# A fitted model's guesses for possibly hypothetical materials (not simulated directly)

ML-DFT-r2SCAN predicts that Lu6TaGaS3O10 (space group P21) has an electronic dielectric constant of 4.90.
ML-DFT-r2SCAN predicts that hexagonal BeMg₂LaP₃ (space group P6₃/mmc) has an electronic dielectric constant of 8.8.
ML-DFT-r2SCAN gives orthorhombic CaSrBN₂H (space group Pnma) a high-frequency dielectric constant ε∞ (r2SCAN) of 3.89.
ML-DFT-r2SCAN predicts that GdYH2O2 (space group P31m) has an electronic dielectric constant of 4.59.
ML-DFT-r2SCAN predicts that AgHfVO5 (space group C2/c) has a high-frequency dielectric constant ε∞ (r2SCAN) of 4.58.
ML-DFT-r2SCAN predicts that hexagonal CaMgAg₂H₁₂Rh₂ (space group P-6m2) has an electronic dielectric constant of 5.72.
ML-r²SCAN and r²SCAN+rVV10 gives cubic NbAg₃S₄ (space group P-43m) an electronic dielectric constant of 4.86.
ML-DFT-r2SCAN predicts that orthorhombic Ag₂MgRb₄Sb₄ (space group Cmmm) has a high-frequency dielectric constant ε∞ (r2SCAN) of 7.72.
ML-DFT-HSE06 predicts that hexagonal AcCsTe₂ (space group P6₃/mmc) has an electronic dielectric constant of 5.11.
ML-DFT-r2SCAN predicts that Na5TcO6 (space group C2/m) has an electronic dielectric constant of 4.11.
ML-DFT-HSE06 predicts that Ge2As2O7 (space group C2/c) has an electronic dielectric constant of 2.97.
ML-DFT-r2SCAN predicts that rhombohedral V₂SrBa₂O₈ (space group R3m) has an electronic dielectric constant of 3.64.
ML-DFT-HSE06 predicts that tetragonal PtRuZr₂Sb₂ (space group I-42d) has an electronic dielectric constant of 14.8.
ML-DFT-HSE06 gives monoclinic V₁₃Be₆O₃₄ (space group Cc) an electronic dielectric constant of 5.23.
ML-DFT-HSE06 predicts that monoclinic Ga₃Cd₂P₃Se₂ (space group P2₁) has an electronic dielectric constant of 7.78.
ML-r²SCAN and r²SCAN+rVV10 gives tetragonal B₂TeS₂ (space group I4₁md) an electronic dielectric constant of 7.17.
ML-DFT-r2SCAN predicts that monoclinic Ca₇CdBa₈O₁₆ (space group Cm) has a high-frequency dielectric constant ε∞ (r2SCAN) of 3.91.
ML-DFT-HSE06 predicts that Ca2CdSeS2 (space group Cmc21) has an electronic dielectric constant of 4.34.
ML-DFT-HSE06 gives rhombohedral AgMgYbCsF₉ (space group R3m) an electronic dielectric constant of 2.55.
ML-r²SCAN and r²SCAN+rVV10 predicts that hexagonal CaLiSb (space group P6₃/mmc) has an electronic dielectric constant of 9.0.
ML-DFT-r2SCAN predicts that monoclinic Pb₇Zr₂K₃I₃O₂₆ (space group P2₁) has an electronic dielectric constant of 4.43.
ML-r²SCAN+U+rVV10 and HSE06 gives tetragonal NiRb₂S₂O₄ (space group I4/mmm) an electronic dielectric constant of 2.98.
ML-DFT-HSE06 gives orthorhombic indium monosulfide (space group Pnnm) an electronic dielectric constant of 7.76.
ML-DFT-HSE06 gives monoclinic GaInMgF₆ (space group C2) an electronic dielectric constant of 2.33.
ML-DFT-HSE06 gives W3Se4S2 (space group P3m1) an electronic dielectric constant of 10.7.
ML-DFT-HSE06 gives TlCuBICl2 (space group P21/m) an electronic dielectric constant of 4.08.
ML-DFT-HSE06 gives monoclinic Al₈Mn₃MgSb₈Te₄ (space group C2) an electronic dielectric constant of 8.8.
ML-r²SCAN+U and HSE06 gives cubic Sn₄Mn₃CaO₁₂ (space group Im-3) an electronic dielectric constant of 4.06.
ML-DFT-HSE06 gives BaSnNbN3 (space group P-62c) an electronic dielectric constant of 8.1.
ML-DFT-r2SCAN gives triclinic Zn₇Mg₂SiO₁₁ (space group P-1) a high-frequency dielectric constant ε∞ (r2SCAN) of 3.53.
ML-DFT-HSE06 predicts that hexagonal rubidium calcium fluoride (space group P6₃/mmc) has an electronic dielectric constant of 2.00.
ML-r²SCAN and r²SCAN+rVV10 predicts that NaLiGe2As2 (space group P21/c) has an electronic dielectric constant of 10.1.